Values estimated by a neural network (not simulated directly)

At the ML-HSEsol level, the magnesium hafnium chromium nitride MgHfCrN₄ (P4₁22) shows a predicted band gap with SOC of 1.39 eV.
According to ML-r²SCAN+rVV10, Y4FeSb5 (I4/m) has a predicted band gap with SOC of 0.00 eV.
According to ML-r²SCAN, YPd5Si (P4/mmm) has a predicted band gap with SOC of 0.00 eV.
At the ML-HSE06 level, C₁₁H₁₂Cl₂O₉ (P1̄) shows a predicted band gap with SOC of 3.94 eV.
At the ML-r²SCAN level, intermetallic Hf₂Ir₉Zn (P4/mmm) shows a predicted band gap with SOC of 0.00 eV.
At the ML-HSE06 level, H₂₃Pb₁₄C₁₈N₃O₇ (P1̄) shows a predicted band gap with SOC of 2.23 eV.
At the ML-HSE06 level, the lithium bismuth platinum sulfide LiBiPtS₃ (P2₁2₁2₁) shows a predicted band gap with SOC of 1.37 eV.
At the ML-HSE06 level, the radium cadmium titanium oxide RaCdTi₂O₆ (C2/c) shows a predicted band gap with SOC of 4.83 eV.
At the ML-HSE06 level, the cesium rubidium cerium chloride Cs₉Rb₃Ce₄Cl₂₈ (I4̄2d) shows a predicted band gap with SOC of 2.74 eV.
At the ML-HSE06 level, C26H18Cl6FeN10O2 (P-1) shows a predicted band gap with SOC of 2.17 eV.
According to ML-r²SCAN, Al8 Au2 C3 N3 (P3̄m1) has a predicted band gap with SOC of 0.00 eV.
According to ML-r²SCAN+rVV10, Bi5 Ca3 N3 Ni9 Sn2 (P2₁/m) has a predicted band gap with SOC of 0.00 eV.